# Estimates from a network trained on simulations for known or invented materials

Pca21 HfO2(100) on Fm-3m PtC(100) by ML-r2SCAN+rVV10 (remark: this method failed a lab check) => work of separation 1.67 J/m²